Surrogate-model predictions

[ML-HSE06] β-Si3N4, Cd_Si-V_Si associate (remark: shallow levels aren't counted): trap level E_t − E_v (−2/−1) = 1.94 eV
[ML-predicted HSE06] baddeleyite-type HfO2, Li_i-O_i associate (remark: shallow levels aren't counted): trap level E_t − E_v (−1/+1) = 2.12 eV
[ML-predicted HSE06] 4H-SiC [P6_3mc, No. 186], F_i-N_i associate (remark: shallow levels aren't counted): trap depth E_c − E_t (0/+1) = 2.22 eV
[surrogate HSE06] beta-Ga2O3, Cl_O-Fe_i associate: pairing energy (> 0 is attractive) for Cl_O• + Fe_i× -> (Cl_O-Fe_i)• = 0.02 eV
[surrogate HSE06] monoclinic ZrO2 [P2_1/c, No. 14], Ti_Zr-Cu_i associate (remark: shallow levels aren't counted): trap level E_t − E_v (−1/0) = 4.76 eV
[ML-HSE06] A-La2O3, C_La-Hf_La associate (remark: shallow levels aren't counted): trap level E_t − E_v (−4/−3) = 4.27 eV
[ML-estimated HSE06] rutile TiO2, Co_i-H_i associate (remark: shallow levels aren't counted): trap level E_t − E_v (+3/+4) = 1 eV
[ML-estimated HSE06] CdTe, C_Te-Li_i associate (remark: shallow levels aren't counted): trap level E_t − E_v (−1/+1) = 0.2 eV
[ML-estimated HSE06] 2H-MoS2 [P63/mmc], Ga on S's site next to interstitial Fe (remark: shallow levels aren't counted): trap level E_t − E_v (0/+1) = 0.94 eV
[surrogate HSE06] Ge, Cu_i-Li_i associate: pairing energy (> 0 is attractive) for Cu_i• + Li_i• + 2 e⁻ -> (Cu_i-Li_i)× = 0.08 eV
[estimated HSE06] SiO2 [P3_221, No. 154], diffusion of interstitial C, α-quartz, doubly positive: migration barrier = 1.95 eV
[ML-predicted r²SCAN] AlAs [F-43m], N migration by the vacancy mechanism, zinc-blende, on As's site, paired with a vacancy of As, charge +1: migration barrier = 2.68 eV